Estimates, from a fitted model

Columns: ML-estimated Young's modulus [gigapascals]; ML-estimated rigidity modulus [GPa]; ML-estimated formation enthalpy [eV/atom]; ML-estimated bulk modulus B [GPa]
MoZnSb is 163 63 -0.13 110
CuTa is 182 67 0.01 182
Ta0.9Nb0.1N is 508 210 -1.2 338
SmAl8Cr4 is 174 74 -0.26 108
ZrCrTiSi$_{5}$TaN is 305 130 -0.74 175
RbErAg$_{2}$S$_{3}$ is 56 22 -1.2 47.4
C$_{5}$Sb$_{4}$S is 51 21 0.43 34.0
Ti$_{2}$V$_{8}$C$_{9}$B is 435 180 -0.64 249
La$_{2}$P$_{4}$O$_{11}$ is 83 32 -3.0 69
Ga$_{2.85}$Ge$_{0.15}$Fe [P4$_{2}$/mnm] is 171 69 -0.20 100
Ir2MnSb is 184 70 -0.28 208
Ti$_{3}$Si$_{0.23}$Ge$_{0.77}$C$_{2}$ is 317 130 -0.9 181
BaGd2Al2O7 is 227 90 -3.6 155
Sm6Mn23 is 113 45 -0.11 78
CuCdFeSe$_{3}$ is 49.8 18 -0.45 52
Lu$_{1.65}$Co$_{0.1}$Ni$_{20.9}$B$_{6}$ is 238 90 -0.32 212
Hf$_{6}$TaGe$_{5}$ is 208 80 -0.79 151
Nb$_{5.4}$Ni$_{7.6}$ is 215 77 -0.24 203
Co$_{0.2}$Fe$_{3.8}$N [Pm$\bar{3}$m] is 140 50 -0.05 163
C$_{3}$GeHfZr is 233 90 -0.51 167
Fe3.57Ge0.43N0.95 is 193 72 -0.10 170
Nd$_{0.6}$Y$_{0.4}$TiSi is 129 50 -0.71 81
Ca$_{2}$Pd$_{2}$Ni is 85 31 -0.52 81
Ti0.91W0.09N is 451 180 -1.7 306